| compound | symmetry | theory | estimated E_gap [eV] |
|---|---|---|---|
| Hf₂N₂Te | C2/c | ML-DFT (r2SCAN) | 1.3 |